These notes report only estimates from a machine-learned model of what the named methods would give, not calculations or measurements. Some random noise has been added.

This section concerns As on O's site next to Ge on Hf's site in HfZrO4 (Pc, an ordered alloy), whose binding energy (positive if they attract) (between neutral defects) in estimated hybrid DFT (HSE06) is 1.4 eV.
The binding energy of the complex for neutral defects (positive = bound) that estimated hybrid DFT (HSE06) assigns to a nearest-neighbor Sc$_\text{Ge}$–Au$_\text{i}$ pair in zincblende Si$_{0.5}$Ge$_{0.5}$ (F$\bar{4}$3m, cubic, alloy with ordered site occupancy) is 2.73 eV.
The predicted solute segregation energy (energy with the dopant at its preferred interface site less that with it in the semiconductor) for Ta (bcc) on Si(110) with gallium occupying one Si site at the interface (remark: an idealized interface), using estimated DFT (r2SCAN), is -0.96 eV.
Checked the estimated r2SCAN+rVV10 relaxed film-substrate work of separation for the Au(111)-on-α-MoB-type WB(112) interface carrying a sheet density of 1.4e15 boron atoms per cm² (remark: this method has passed no lab check, and failed one on pairs that react) and got 1.7 J/m2.
